Rough figures, taken from calculations and perturbed at random.

Applied to a N–C defect pair (N_{C}–C_{i}) in cubic diamond (C), approximate HSE06 gives the E_bind for E_F at the VBM (energy released on pairing) as about 1.78 eV.
For reference, the approximate r2SCAN+rVV10 ideal work of separation (W_sep) for orthorhombic IrSi (010) grown on tetragonal Ti2N (210) is 3.89 J/m2.
In the approximate PBE0 description of an Al–H defect pair (Al_{Zn}–H_{i}) in InGaZnO4 (P2/m, an ordered alloy) (remark: at or just beyond a band edge in HSE06), the (2+/0) defect level below the bottom of the conduction band is 0.1 eV.
What does approximate r2SCAN+rVV10 with HSE06 band edges give for the ΔE_c (Ca2GeO4 relative to BiGaO3) of Pnma Ca2GeO4(010) on Pcca BiGaO3(001)? 1.50 eV.
The table lists the approximate HSE06 barrier to long-range migration in three dimensions for B diffusing interstitially in ZrSiO4 (I41/amd, zircon-type, 1- charge state) as about 1.8 eV.
Applied to the vanadium–vacancy pair moving on the Al sublattice in Al (Fm-3m, fcc), approximate r2SCAN gives the barrier to long-range migration in three dimensions as 1.8 eV.
If you need the (2−/3−) defect level above the top of the valence band for an O–vacancy defect pair (OS–VMo) in 2H-MoS2 (P63/mmc) (remark: O_S–v_Mo(-3) may not be converged; at or just beyond a band edge in HSE06), approximate HSE06 gives about 1.43 eV.
As for β-TeO3 (01-12) covered by orthorhombic GeS (001), the ΔE_c (GeS relative to TeO3) with approximate r2SCAN+rVV10 with HSE06 band edges comes out at about 0.8 eV.
Using approximate HSE06, we find that the E_bind for (Li_{Zn}-V_{In})′′′ from Li_{Zn}′ + V_{In}′′ (energy released on pairing) for Li on Zn's site next to a vacancy of In in InGaZnO4 (P2/m, an ordered alloy) (remark: Li_Zn–v_In can rearrange into a lower defect) is -0.4 eV.
In this work, the ideal work of separation (W_sep) for trigonal TiTe2 (0001) grown on tetragonal Ga2AsP (100) [zincblende (110)] (remark: this method failed a lab check: work of separation) at the approximate r2SCAN+rVV10 level is 0.06 J/m2.
With approximate r2SCAN+rVV10, the unrelaxed W_sep for the Mo (110)–1L-α-In2Se3 (octahedral In down) interface (remark: the sheet didn't stay whole) is about 4.78 J/m2.
Note that the approximate HSE06 E_bind for neutral pair from neutral constituents (energy released on pairing) for a Ge–Ge defect pair (GeSi–GeSi) in 4H-SiC (P63mc) is 0.16 eV.
For an interfacial Ga_Ge or Ga_Si defect in the Ge/Si(001) heterostructure (1.69×10¹⁴ per cm²), we find the approximate r2SCAN relative energy E_rel on a lattice site in the 1st atomic plane of Si (main interface site taken as zero) to be about 0.20 eV.
